These calculated values have been blurred a little, so none is exact

Q: What does approximate HSE06 give for Lu replacing a Hf atom next to a Si atom occupying a Hf site in monoclinic HfO2 in P21/c?
A: The fixed-charge binding energy for Lu_Hf(-1) + Si_Hf(0) → Lu_Hf–Si_Hf(-1) is 0.59 eV.